# Properties predicted by machine learning for materials that may not exist

When the (01-12) surface of Sc6WO12 [R-3] (from the bulk band edges) is calculated with ML-r2SCAN, the valence band maximum below the vacuum level is 6.28 eV.
When the (11-1) surface of AgZn6AlTe2S6 [Cm] (from the bulk band edges) is calculated with ML-HSE06, the valence band maximum below the vacuum level is 6.05 eV.
We ran ML-r2SCAN on the CeCuSe2 (100) surface [P21/c, No. 14] (from the bulk band edges) and found that its valence band maximum below the vacuum level is 4.71 eV.
We ran ML-r2SCAN on the (100) surface of Cd3V2O8 [Cmce] (from the bulk band edges) and found that its valence band maximum below the vacuum level is 7.62 eV.
When the (101) surface of Na2PtCl4 [P4/ncc] (from the bulk band edges) is calculated with ML-HSE06, the valence band maximum below the vacuum level is 6.70 eV.
We ran ML-HSE06 on the CdMo3Se4 (100) surface [P-1, No. 2] (from the bulk band edges) and found that its valence band maximum below the vacuum level is 5.21 eV.
We ran ML-HSE06 on the (01-1) surface of NiMo2O7 [P-1] (from the bulk band edges) and found that its valence band maximum below the vacuum level is 9.24 eV.
We ran ML-HSE06 on the (201) surface of Mg4CaO5 [C2/m] (from the bulk band edges) and found that its valence band maximum below the vacuum level is 5.57 eV.
When the ScGe2NbO8 (100) surface [I-4m2, No. 119] (from the bulk band edges) is calculated with ML-HSE06, the valence band maximum below the vacuum level is 8.86 eV.
When the Gd10Ti2Si3S5O20 (010) surface [Pbcm, No. 57] (from the bulk band edges) is calculated with ML-HSE06, the valence band maximum below the vacuum level is 5.40 eV.
We ran ML-HSE06 on the (100) surface of CdSiN2 [Pna21] (from the bulk band edges) and found that its valence band maximum below the vacuum level is 6.13 eV.
When the Sr3SnO (110) surface [Pnma, No. 62] (from the bulk band edges) is calculated with ML-HSE06, the valence band maximum below the vacuum level is 2.22 eV.
When the perovskite SmVO3 (001) surface (from the bulk band edges) is calculated with ML-HSE06 (remark: 4f levels left out), the valence band maximum below the vacuum level is 4.76 eV.
When the KPrGeSe4 (10-1) surface [P21, No. 4] (from the bulk band edges) is calculated with ML-HSE06 (remark: 4f levels left out), the valence band maximum below the vacuum level is 5.18 eV.
We ran ML-HSE06 on the BaPtI6 (21-34) surface [R-3, No. 148] (from the bulk band edges) and found that its valence band maximum below the vacuum level is 6.55 eV.
When the FeGa2Al (101) surface [P42/m, No. 84] (from the bulk band edges) is calculated with ML-r²SCAN+rVV10, the valence band maximum below the vacuum level is 4.62 eV.
When the (211) surface of Cd4AlPTe4 [F-43m] (from the bulk band edges) is calculated with ML-HSE06, the valence band maximum below the vacuum level is 5.86 eV.
We ran ML-HSE06 on the BaVOF5 (010) surface [Pbcm, No. 57] (from the bulk band edges) and found that its valence band maximum below the vacuum level is 9.71 eV.
We ran ML-HSE06 on the (010) surface of HgIn31O48 [P-1] (from the bulk band edges) and found that its valence band maximum below the vacuum level is 6.97 eV.
We ran ML-HSE06 on the (110) surface of Y3ScAl12N16 [C2/c] (from the bulk band edges) and found that its valence band maximum below the vacuum level is 5.20 eV.
We ran ML-HSE06 on the CaGe(VO4)2 (11-2) surface [C2/m, No. 12] (from the bulk band edges) and found that its valence band maximum below the vacuum level is 8.93 eV.
We ran ML-r2SCAN on the Mg3Ga2P4 (213) surface [I-42m, No. 121] (from the bulk band edges) and found that its valence band maximum below the vacuum level is 4.99 eV.
We ran ML-HSE06 on the LaAlWO6 (10-11) surface [P312, No. 149] (from the bulk band edges) and found that its valence band maximum below the vacuum level is 8.18 eV.
We ran ML-r2SCAN on the barium aluminum pentafluoride (001) surface [P212121, No. 19] (from the bulk band edges) and found that its valence band maximum below the vacuum level is 7.74 eV.
We ran ML-r²SCAN+U on the InUF6 (111) surface [Fm-3m, No. 225] (from the bulk band edges) and found that its valence band maximum below the vacuum level is 6.49 eV.
We ran ML-r2SCAN on the Sr2CuF6 (001) surface [Cmce, No. 64] (from the bulk band edges) and found that its valence band maximum below the vacuum level is 7.04 eV.
We ran ML-HSE06 on the LiTl3Pu2S6 (201) surface [C2/m, No. 12] (from the bulk band edges) and found that its valence band maximum below the vacuum level is 5.41 eV.
When the PdMgNiF6 (001) surface [C2/c, No. 15] (from the bulk band edges) is calculated with ML-HSE06, the valence band maximum below the vacuum level is 8.27 eV.
When the Ga2MoO6 (001) surface [P42/mnm, No. 136] (from the bulk band edges) is calculated with ML-HSE06, the valence band maximum below the vacuum level is 6.87 eV.
When the Ag2Ga2Te3S (001) surface [C2, No. 5] (from the bulk band edges) is calculated with ML-r²SCAN+rVV10, the valence band maximum below the vacuum level is 5.27 eV.
When the cobalt(II) metavanadate (10-1) surface [C2/m, No. 12] (from the bulk band edges) is calculated with ML-r²SCAN+U, the valence band maximum below the vacuum level is 7.72 eV.
When the (001) surface of Ga3AlN4 [I-42m] (from the bulk band edges) is calculated with ML-HSE06, the valence band maximum below the vacuum level is 5.90 eV.